Surrogate-model predictions

1. HfZrO4 [Pc], W on Zr's site next to a vacancy of Zr, an ordered alloy: ML-HSE06 hybrid DFT (remark: shallow levels aren't counted) triple acceptor level (−2/−3) below E_c 1.65 eV
2. C [Fd-3m], interstitial C next to interstitial Fe: surrogate HSE06 hybrid DFT (remark: shallow levels aren't counted) double donor level (+2/+1) above E_v 0.21 eV
3. beta-Ga2O3, complex formed by a Ga interstitial and Ag replacing Ga: surrogate HSE06 hybrid DFT (remark: shallow levels aren't counted) double donor level (+2/+1) below E_c 3.38 eV
4. baddeleyite-type HfO2, complex formed by an O interstitial and Cu in an interstitial position: ML-HSE06 hybrid DFT complex binding energy (isolated defects minus complex) for Cu(i)^{+2} + O(i)^{+1} → (Cu(i)–O(i))^{+3} -0.01 eV
5. bixbyite Y2O3 [No. 206], interstitial vanadium diffusion, 5+ charge state: ML-predicted HSE06 hybrid DFT migration barrier 1.79 eV
6. quartz (SiO2) [No. 154], complex formed by Fe in an interstitial position and Y replacing Si: estimated HSE06 hybrid DFT (remark: shallow levels aren't counted) acceptor level (0/−1) above E_v 5.47 eV
7. Si, complex formed by Mn in an interstitial position and a Cl substitutional: ML-estimated HSE06 hybrid DFT (remark: shallow levels aren't counted) donor level (+1/0) above E_v 0.76 eV
8. alpha-Al2O3 [No. 167], complex formed by Zn replacing Al and Ca replacing Al: surrogate HSE06 hybrid DFT complex binding energy (isolated defects minus complex) for neutral defects 0.58 eV
9. AlN, complex formed by a N interstitial and Be in an interstitial position: ML-estimated HSE06 hybrid DFT complex binding energy (isolated defects minus complex) for Be(i)^{+2} + N(i)^{-1} → (Be(i)–N(i))^{+1} 2.85 eV
10. GeO2 [P42/mnm], Pt migration by the interstitial mechanism, rutile, charge +1: estimated HSE06 hybrid DFT migration barrier 0.74 eV
11. zircon-type HfSiO4, complex formed by the O vacancy and Y replacing Hf: ML-HSE06 hybrid DFT complex binding energy (isolated defects minus complex) for Y(Hf)^{-1} + V(O)^{+2} → (Y(Hf)–V(O))^{+1} 0.91 eV
12. 4H-SiC [P63mc], Bi on Si's site next to Ti on Si's site: estimated HSE06 hybrid DFT complex binding energy (isolated defects minus complex) for Bi(Si)^{+1} + Ti(Si)^{0} → (Bi(Si)–Ti(Si))^{+1} 0.08 eV
13. GaP, complex formed by Cl in an interstitial position and Na replacing Ga: ML-HSE06 hybrid DFT complex binding energy (isolated defects minus complex) for Na(Ga)^{-2} + Cl(i)^{-1} → (Na(Ga)–Cl(i))^{-3} -0.09 eV
14. GaN, F(i) diffusion, 1+ charge state: estimated r2SCAN meta-GGA migration barrier 1.78 eV
15. YF3 [Pnma], W migration by the interstitial mechanism, orthorhombic, charge +6: surrogate r2SCAN meta-GGA migration barrier 2.58 eV
16. Ge, complex formed by a Sb substitutional and an Ag substitutional: surrogate HSE06 hybrid DFT complex binding energy (isolated defects minus complex) for Ag(Ge)^{-1} + Sb(Ge)^{+1} → (Ag(Ge)–Sb(Ge))^{0} 0.59 eV